# Learned estimates of DFT results for materials that may not exist (not simulated directly)

ML-r2SCAN+rVV10 predicts that amorphous Si85Y15 oxynitride with 49% N (remark: a learned potential made the glass) has a volumetric mass density of 3.18 g cm⁻³. ML-r2SCAN+rVV10 gives boron indium oxynitride glass (In/(B+In) = 0.42, N/(N+O) = 0.28) (remark: a learned potential made the glass) a volumetric mass density of 4.59 g cm⁻³. ML-r2SCAN+rVV10 predicts that Ge0.32Te0.32Se0.36 glass (remark: a learned potential made the glass) has a volumetric mass density of 4.80 g cm⁻³. ML-r2SCAN predicts that amorphous B88Si4P2Mg6 (remark: a learned potential made the glass) has a volumetric mass density of 4.19 g cm⁻³. ML-r2SCAN predicts that W0.61Hf0.39 glass (remark: a learned potential made the glass) has a volumetric mass density of 16.05 g cm⁻³. ML-r2SCAN+rVV10 predicts that Ti0.35La0.33Si0.32O1.835 glass (remark: a learned potential made the glass) has a volumetric mass density of 4.40 g cm⁻³. ML-r2SCAN+rVV10 predicts that Si0.12P0.33Te0.04Se0.51 glass (remark: a learned potential made the glass) has a volumetric mass density of 3.52 g cm⁻³. ML-r2SCAN+rVV10 predicts that amorphous Hf58Zn42 oxide (remark: a learned potential made the glass) has a volumetric mass density of 8.26 g cm⁻³. ML-r2SCAN+rVV10 predicts that Hf0.47Si0.3Al0.23O1.885 glass (remark: a learned potential made the glass) has a volumetric mass density of 5.96 g cm⁻³. ML-r2SCAN predicts that Fe0.55Y0.24B0.21 glass (remark: a learned potential made the glass) has a volumetric mass density of 5.95 g cm⁻³. ML-r2SCAN predicts that Zr0.82Cu0.18 glass (remark: a learned potential made the glass) has a volumetric mass density of 6.78 g cm⁻³. ML-r2SCAN+rVV10 gives As0.15B0.17Te0.68 glass (remark: a learned potential made the glass) a volumetric mass density of 5.15 g cm⁻³. ML-r2SCAN+rVV10 predicts that amorphous silicon calcium sodium lanthanum oxide (Ca/(Si+Ca+Na+La) = 0.09, Na/(Si+Ca+Na+La) = 0.08, La/(Si+Ca+Na+La) = 0.04) (remark: a learned potential made the glass) has a volumetric mass density of 2.55 g cm⁻³. ML-r2SCAN+rVV10 gives Zn0.58Sn0.3Zr0.12O1.42 glass (remark: a learned potential made the glass) a volumetric mass density of 6.00 g cm⁻³. ML-r2SCAN+rVV10 predicts that amorphous Al34Si33Ti23P10 oxide (remark: a learned potential made the glass) has a volumetric mass density of 2.77 g cm⁻³. ML-r2SCAN+rVV10 gives Ta0.93Ca0.07O2.4 glass (remark: a learned potential made the glass) a volumetric mass density of 7.32 g cm⁻³.